Output of a DFT surrogate for real and hypothetical materials (not first-principles results).

We ran ML-r2SCANh on tetragonal HgRb2GeO4 (I-4) and found that its static relative permittivity is 10.
When PbGe(PO4)2 (C2/c) is calculated with ML-r2SCAN, the static relative permittivity is 16.
We ran ML-HSE06+D3 on trigonal VInMgO4 (P-3m1) and found that its static relative permittivity is 11.
We ran ML-r2SCAN+U and HSE06 on rhombohedral LaMo3B4O12 (R32) and found that its static relative permittivity is 11.
When monoclinic Fe8Mg2Ba6S17 (C2) is calculated with ML-r2SCAN and r2SCAN+rVV10, the static relative permittivity is 16.
We ran ML-r2SCAN and r2SCAN+rVV10 on RbY5Cd2S12 (Cmmm) and found that its static relative permittivity is 13.
We ran ML-r2SCAN+U and HSE06 on rhombohedral MnCs4F6 (R-3c) and found that its static relative permittivity is 8.
We ran ML-r2SCAN+U and HSE06 on monoclinic Cu4Mn4Li9O26 (C2/c) and found that its static relative permittivity is 14.
When K3OsO4(OH)2 (Pnn2) is calculated with ML-r2SCAN and HSE06, the static relative permittivity is 7.
When tetragonal TiHfCa2Ge4O14 (I-4) is calculated with ML-r2SCAN, the static relative permittivity is 15.
When monoclinic Cu4HoSeO3F11 (P21/c) is calculated with ML-r2SCAN and HSE06, the static relative permittivity is 7.
We ran ML-r2SCAN on tetragonal V2Ti11Sr2O27 (P4/mbm) and found that its static relative permittivity is 46.
When trigonal LiNbF6 (lithium hexafluoroniobate) (P-31c) is calculated with ML-r2SCAN and r2SCAN+rVV10, the static relative permittivity is 6.3.
We ran ML-r2SCAN on tetragonal PdK2Si5S12 (P4/mbm) and found that its static relative permittivity is 6.4.
We ran ML-r2SCAN+U and HSE06 on rhombohedral MgZrO3 (magnesium zirconate) (R3c) and found that its static relative permittivity is 17.
We ran ML-r2SCAN+U and HSE06 on monoclinic WNiPbSrO6 (Pc) and found that its static relative permittivity is 32.
When orthorhombic HfP2S7 (Fddd) is calculated with ML-r2SCAN and r2SCAN+rVV10, the static relative permittivity is 8.
We ran ML-r2SCAN and HSE06 on monoclinic Na2CrO4·4H2O (P21/c) and found that its static relative permittivity is 5.7.
When monoclinic RuSrO5 (P21/c) is calculated with ML-r2SCAN, the static relative permittivity is 11.
We ran ML-r2SCAN on monoclinic SrC2 (strontium carbide) (C2/c) and found that its static relative permittivity is 8.
When orthorhombic FeMnF5 (Cmcm) is calculated with ML-r2SCAN+U and HSE06, the static relative permittivity is 10.
When hexagonal Ga2MgGeN4 (P-6) is calculated with ML-r2SCANh, the static relative permittivity is 9.
We ran ML-r2SCAN on cubic TlB5S8 (F-43m) and found that its static relative permittivity is 12.
We ran ML-r2SCAN+U and HSE06 on monoclinic MnSiF6 (manganese fluorosilicate) (P21/c) and found that its static relative permittivity is 5.4.